Properties predicted by machine learning for known or invented materials (not calculations)

[ML-r2SCAN+rVV10] a-TeHfTiOx (Te:Hf:Ti = 75:18:7) (remark: a learned potential made the glass): Young's modulus = 55 GPa
[ML-r2SCAN+rVV10] a-Si-Zr-Hf-O-N (cation ratio Si:Zr:Hf = 72:16:12, N/(N+O) = 0.5) (remark: a learned potential made the glass): Young's modulus = 148 GPa
[ML-r2SCAN+rVV10] a-Si-Zr-O-N (cation ratio Si:Zr = 96:4, N/(N+O) = 0.39) (remark: a learned potential made the glass): Young's modulus = 136 GPa
[ML-r2SCAN+rVV10] a-Ti0.57Bi0.28Ta0.15Ox (remark: a learned potential made the glass): Young's modulus = 92 GPa
[ML-r2SCAN+rVV10] a-Ga–Te–Se (41 at.% Ga, 17 at.% Te and 42 at.% Se) (remark: a learned potential made the glass): Young's modulus = 36 GPa
[ML-r2SCAN+rVV10] amorphous tin silicon oxide (Si/(Sn+Si) = 0.13) (remark: a learned potential made the glass): Young's modulus = 115 GPa
[ML-r2SCAN+rVV10] a-Ge0.48Y0.28W0.15In0.09Ox (remark: a learned potential made the glass): Young's modulus = 72 GPa
[ML-r2SCAN meta-GGA] amorphous Co–Pb–Cu–B alloy (37 at.% Co, 17 at.% Pb, 9 at.% Cu and 37 at.% B) (remark: a learned potential made the glass; the modulus is about 15% above a fully relaxed glass's): Young's modulus = 91 GPa